Surrogate-model predictions

wurtzite AlN (P6_3mc, #186), Ti–O complex (Ti_Al–O_i) by surrogate HSE06 => binding energy (positive if they attract) (Fermi level at the conduction band's bottom) 0.12 eV
cubic BAs (F-43m), Li on B's site next to interstitial Be by surrogate HSE06 => binding energy (positive if they attract) (Li_B(0) + Be_i(0) + h⁺ → Li_B–Be_i(+1)) 0.71 eV